Output of a DFT surrogate for materials that may not exist

* amorphous indium-arsenic-antimony-tellurium (22 at.% In, 43 at.% As, 9 at.% Sb and 26 at.% Te): ML-r2SCAN+D3 (remark: a learned potential made the glass) predicted gap without tail states 1.18 eV
* CsP2AtO8 in C2/m, At vacancy: ML-DFT-HSE06 (remark: further charges may be stable) (+/0) charge transition level above the VBM 1.00 eV
* amorphous gallium-germanium-arsenic-antimony (31 at.% Ga, 13 at.% Ge, 36 at.% As and 20 at.% Sb): ML-r2SCAN+D3 (remark: a learned potential made the glass) predicted gap without tail states 1.38 eV
* Cs2PbBi in Pbcm: ML-r2SCAN+rVV10 predicted electronic band gap 0.00 eV
* TlAsO2 in Pca2_1, (110) facet, from the bulk band edges: ML-DFT-r2SCAN ionization energy 5.37 eV
* SrS(100) (Fm-3m) deposited on BaCu2S2(100) (Pnma): ML-r2SCAN+rVV10 (remark: this method failed a lab check) W_sep 1.03 J/m2
* Hf2ON2 in I4/mmm, Ga substitutional on Hf: ML-r2SCAN with HSE06 band edges (remark: further charges may be stable) (0/−) charge transition level above the VBM 0.39 eV
* Hf3Mg5ZrSn3 in C2/m: ML-DFT-r2SCAN E_form -0.22 eV/atom
* a-HfO2–Pb3Pt interface, interfacial oxygen 7 nm⁻²: ML-DFT-r2SCAN (remark: a learned potential made the glass; this method failed a lab check) EWF 5.05 eV
* InGaP (In content 50%)/ZnMgSe (Zn content 87.5%), pseudomorphic on GaAs(110): ML-HSE06 with spin–orbit coupling (remark: this method failed a lab check) conduction band offset of Zn0.875Mg0.125Se with respect to In0.5Ga0.5P -0.05 eV
* Co2AlSi2(0001) (P-3m1) on top of HfSiO4(100) (I4_1/amd): ML-r2SCAN+rVV10 with HSE06 band edges (remark: this method failed a lab check) n-type Schottky barrier height 2.28 eV
* ZrMoZn4 in F-43m: ML-DFT-r2SCAN predicted electronic band gap 0.00 eV
* Cu4ZnAl in P3m1, (01-13) facet: ML-DFT-r2SCAN surface energy per unit area 1.45 J/m2
* Fr2PdH6 in Fm-3m, H vacancy: ML-r2SCAN with HSE06 band edges (remark: further charges may be stable) (0/−) charge transition level above the VBM 3.84 eV
* K2Sr(H2P2O7)2·2H2O in P-1, K vacancy, at the chemical potential limit most favorable to the defect: ML-r2SCAN with HSE06 band edges (remark: further charges may be stable) defect formation energy E^f for a mid-gap Fermi level -0.05 eV
* IrPt in P4/mmm: ML-DFT-r2SCAN predicted electronic band gap 0.00 eV
* SrCaGeS4 in P2_1, (210) facet, from the bulk band edges: ML-DFT-HSE06 ionization energy 6.16 eV
* amorphous Si23.7Mg17.1O48.5N10.7: ML-r2SCAN+rVV10 (remark: a learned potential made the glass) Young's modulus of elasticity 115 GPa
* AlN/In0.3125Al0.1875Ga0.5N, pseudomorphic on ZnO(10−10): ML-HSE06 with spin–orbit coupling (remark: this method failed a lab check) conduction band offset of In0.3125Al0.1875Ga0.5N with respect to AlN -1.58 eV
* InPbS3 in P-31m: ML-r2SCAN+rVV10 hole effective mass mh* 0.99 mₑ
* CdSe(110) (F-43m) on top of Ag2GeS3(010) (Cmc2_1): ML-r2SCAN+rVV10 with HSE06 band edges valence band offset of CdSe with respect to Ag2GeS3 -0.22 eV
* a-Al2O3–largely disordered LaRu interface, interfacial oxygen 7 nm⁻²: ML-DFT-r2SCAN (remark: a learned potential made the glass; this method failed a lab check) EWF 3.19 eV
* amorphous hafnium-nitrogen-hydrogen (42 at.% Hf, 27 at.% N and 31 at.% H, ρ = 2.230 g/cm³): ML-r2SCAN+rVV10 (remark: a learned potential made the glass) Young's modulus of elasticity 178 GPa
* InAs/Zn0.3125Cd0.6875Se0.9375Te0.0625 on GaSb(001): ML-HSE06 with spin–orbit coupling (remark: this method failed a lab check) valence band offset of InAs with respect to Zn0.3125Cd0.6875Se0.9375Te0.0625 0.63 eV